TiN(100)/ML GeS contact
functional: ML-r²SCAN+rVV10 with HSE06 band edges
remark: this method failed a lab check
electron barrier: 0.29 eV

ZrN(100)/ML ZrSe2 contact
functional: ML-r²SCAN+rVV10 with HSE06 band edges
remark: this method failed a lab check
electron barrier: 0.18 eV

monolayer WS2 on Cd(0001)
functional: ML-r²SCAN+rVV10 with HSE06 band edges
remark: this method failed a lab check
electron barrier: 0.32 eV

monolayer WSSe (S side down) on Zr(0001)
functional: ML-r²SCAN+rVV10 with HSE06 band edges
remark: this method failed a lab check
electron barrier: 0.70 eV

PtTe/ML WSSe (S side down) contact
functional: ML-r²SCAN+rVV10 with HSE06 band edges
remark: this method failed a lab check
electron barrier: 0.82 eV

Mg(10-10)/ML Sb2Te3 contact
functional: ML-r²SCAN+rVV10 with HSE06 band edges
remark: this method failed a lab check
electron barrier: -0.43 eV

Fe(110)/ML WS2 contact
functional: ML-r²SCAN+rVV10 with HSE06 band edges
remark: this method failed a lab check
electron barrier: 0.78 eV

monolayer TiS3 on WSi2(110)
functional: ML-r²SCAN+rVV10 with HSE06 band edges
remark: this method failed a lab check
electron barrier: 0.14 eV

Ga(010)/ML HfS2 contact
functional: ML-r²SCAN+rVV10 with HSE06 band edges
remark: this method failed a lab check
electron barrier: 0.30 eV

W(111)/ML arsenene contact
functional: ML-r²SCAN+rVV10 with HSE06 band edges
remark: this method failed a lab check
electron barrier: 1.19 eV

As(0001)/ML Sb2Te3 contact
functional: ML-r²SCAN+rVV10 with HSE06 band edges
remark: this method failed a lab check
electron barrier: -0.11 eV

CoSi2(110)/ML HfS2 contact
functional: ML-r²SCAN+rVV10 with HSE06 band edges
remark: this method failed a lab check
electron barrier: 0.35 eV

monolayer BiOI on Cd(0001)
functional: ML-r²SCAN+rVV10 with HSE06 band edges
remark: this method failed a lab check
electron barrier: -0.49 eV

HfSiS/ML MoTe2 contact
functional: ML-r²SCAN+rVV10 with HSE06 band edges
remark: this method failed a lab check
electron barrier: 1.00 eV

Ru(10-11)/ML InSe contact
functional: ML-r²SCAN+rVV10 with HSE06 band edges
remark: this method failed a lab check
electron barrier: 0.98 eV

monolayer arsenene on VTe2
functional: ML-r²SCAN+rVV10 with HSE06 band edges
remark: this method failed a lab check
electron barrier: 1.19 eV

Pb(100)/ML InSe contact
functional: ML-r²SCAN+rVV10 with HSE06 band edges
remark: this method failed a lab check
electron barrier: 0.14 eV

Ag(110)/ML Bi2Se3 contact
functional: ML-r²SCAN+rVV10 with HSE06 band edges
remark: this method failed a lab check
electron barrier: -0.89 eV

Ti(10-11)/ML PtS2 contact
functional: ML-r²SCAN+rVV10 with HSE06 band edges
remark: this method failed a lab check
electron barrier: 2.00 eV

Al(110)/ML ZrSe3 contact
functional: ML-r²SCAN+rVV10 with HSE06 band edges
remark: this method failed a lab check
electron barrier: 0.27 eV

Al(111)/ML PdSe2 contact
functional: ML-r²SCAN+rVV10 with HSE06 band edges
remark: this method failed a lab check
electron barrier: 0.93 eV

Ta2Se/ML SnS contact
functional: ML-r²SCAN+rVV10 with HSE06 band edges
remark: this method failed a lab check
electron barrier: 0.86 eV

RhTe2/ML α-In2Se3 (tetrahedral In down) contact
functional: ML-r²SCAN+rVV10 with HSE06 band edges
remark: this method failed a lab check
electron barrier: 0.99 eV

monolayer phosphorene on 1T-TaSe2
functional: ML-r²SCAN+rVV10 with HSE06 band edges
remark: this method failed a lab check
electron barrier: 1.11 eV

monolayer WSSe (Se side down) on Sn(101)
functional: ML-r²SCAN+rVV10 with HSE06 band edges
remark: this method failed a lab check
electron barrier: 1.10 eV

monolayer ZrNCl on Ag(111)
functional: ML-r²SCAN+rVV10 with HSE06 band edges
remark: this method failed a lab check
electron barrier: 0.12 eV

WSi2(110)/ML ZrNCl contact
functional: ML-r²SCAN+rVV10 with HSE06 band edges
remark: this method failed a lab check
electron barrier: 0.14 eV

Pb(100)/ML PbI2 contact
functional: ML-r²SCAN+rVV10 with HSE06 band edges
remark: this method failed a lab check
electron barrier: -0.24 eV

Rh(111)/ML ZrS2 contact
functional: ML-r²SCAN+rVV10 with HSE06 band edges
remark: this method failed a lab check
electron barrier: 0.64 eV

RhTe2/ML HfSe2 contact
functional: ML-r²SCAN+rVV10 with HSE06 band edges
remark: this method failed a lab check
electron barrier: 0.33 eV

Bi(0001)/ML BiOBr contact
functional: ML-r²SCAN+rVV10 with HSE06 band edges
remark: this method failed a lab check
electron barrier: -0.30 eV

monolayer α-In2Se3 (octahedral In down) on Au(100)
functional: ML-r²SCAN+rVV10 with HSE06 band edges
remark: this method failed a lab check
electron barrier: -0.44 eV